Properties predicted by machine learning for real and hypothetical materials (not first-principles results):

Within ML-HSE06, BaCa2ZnS4 (Cmcm) is found to have a below-gap reflectance of 0.14.
Within ML-HSE06, Cs3BeF5 (I4/mcm) is found to have a below-gap reflectance of 0.035.
Within ML-r2SCAN+U and HSE06, Ni2P2O7 (C2/m) is found to have a below-gap reflectance of 0.08.
Within ML-r²SCAN, CaTa6Te2Pb2N2O21 (R3c) is found to have a below-gap reflectance of 0.15.
Al7BN8 (Cm) was studied in ML-HSE06, where its below-gap reflectance equals 0.12.
Within ML-r2SCAN+U and HSE06, CaNi3(CO3)4 (R32) is found to have a below-gap reflectance of 0.08.
Within ML-HSE06, K3Rb8NaAlV3Cl24 (Fm-3m) is found to have a below-gap reflectance of 0.053.
Within ML-HSE06, RbReCl4 (Cmcm) is found to have a below-gap reflectance of 0.09.